These calculated values have been blurred a little, so none is exact

Within approximate HSE06, an extra, interstitial hydrogen atom beside aluminum on the hafnium site in monoclinic HfO2 is found to have a ε(+1/0) above the valence band maximum of 0.16 eV.